Q: What does ML-r2SCAN+rVV10 give for Ba₄TeSeAt₂(100) surface in P2/m, #10?
A: The surface energy is 0.42 J/m2.

Task: estimate the ML-r2SCAN+rVV10 with HSE06 band edges result for 1L-GeSe supported on Cr(110) (remark: this method failed a lab check).
Answer: electron barrier 1.04 eV

Task: estimate the ML-r²SCAN result for Mn2Pt5Cu in Cmmm.
Answer: plasma frequency 4.92 eV

Task: estimate the ML model of the study of adsorption in HSE06 (starting from r2SCAN+rVV10's structures) result for the (10-2) surface of CoNiIr4S8 in P-1.
Answer: adsorption energy of S by HSE06 -0.52 eV

Task: estimate the ML-r²SCAN result for the neutral point defect Vac_{Pd} in Pd₆ScTe in P4/mmm, #123 (Pd-rich growth conditions).
Answer: formation energy 0.77 eV

Task: estimate the ML-r²SCAN result for amorphous Si₂₂.₇Y₁₇.₂O₃₇.₉N₂₂.₂ (remark: a learned potential made the glass).
Answer: predicted gap with tail states 3.50 eV

Task: estimate the ML-r2SCAN+U result for Pa₂NiO₆ in P4₂/mnm, #136.
Answer: mean linear thermal expansion at 300 K 5.4 ppm/K

Task: estimate the ML-r2SCAN+rVV10 result for ReTa₂La₃Se₃O₂₁(102̄) surface in P1̄, #2.
Answer: ionization energy 6.04 eV